Approximate values from a learned model for known or invented materials (not simulated directly)

[ML-r²SCAN+rVV10 with HSE06 band edges] Ba₂YInTe₅ (Cmc2₁, No. 36), Te vacancy defect, in the growth regime where the defect forms most readily (remark: further charges may be stable): formation energy (EF = Eg/2) = 1.32 eV
[ML-r²SCAN+rVV10] amorphous Ba29Ta29La23Ge19 oxide (remark: a learned potential made the glass): mass density = 6.20 g/cm^3
[ML-HSE06] HgSc₂O₄ (Fd3̄m, No. 227): electronic dielectric constant = 4.45
[ML-r²SCAN+rVV10] SbPO₃ (P2₁/c, No. 14): hole effective mass = 2.02 m_e
[ML-r²SCAN+rVV10] ML ZrS₃ on a Ru(101̄1) electrode: Wad (unrelaxed) = 4.21 J/m^2
[ML-r²SCAN] Cd₂Cu₁₃ (P1̄, No. 2): E_form = 0.05 eV atom⁻¹
[ML-r²SCAN] PdPt₂B (Imma, No. 74): average linear thermal expansion coefficient at 300 K = 9.1 ×10⁻⁶ K⁻¹
[ML-r²SCAN with HSE06 band edges] V/diamond(111) metal-semiconductor junction (remark: this method failed a lab check): electron injection barrier = 4.07 eV
[ML-r²SCAN] crystalline Hf3CoC4 on amorphous HfO2 (remark: a learned potential made the glass; this method failed a lab check): eWF = 4.35 eV
[ML-r²SCAN] amorphous SiO₂–HfO₂ dielectric stack incorporating a layer of Gd–Pa–O with cation fractions of 75% Gd and 25% Pa (remark: a learned potential made the glass; this method failed a lab check; the HfO2 is largely crystalline): threshold-voltage change (ΔVTH) = -0.304 V
[an ML model of a dielectric-dependent hybrid + SOC] AgNbO₃/Na₀.₅K₀.₅TaO₃ interface on a (001) NaTa₀.₅Sb₀.₅O₃ substrate (remark: this method failed a lab check): barrier height for electrons going from AgNbO₃ to K₀.₅Na₀.₅TaO₃ = 0.77 eV
[ML-r²SCAN+U] MnSi3Sn3BiO12 (P-3): effective mass of electrons = 1.09 m_e